Estimated by a model fitted to DFT

surrogate r2SCAN+rVV10 predicts that HfTe2 (0001) [P-3m1] on top of TaNi3 (100) [Pmmn] has an ideal work of separation of 1.4 J/m^2.